formula, symmetry, functional, shear modulus [GPa]
As1 Hf4 La1 O10 Sn1, "I2_12_12_1, orthorhombic", ML-DFT (r2SCAN), 67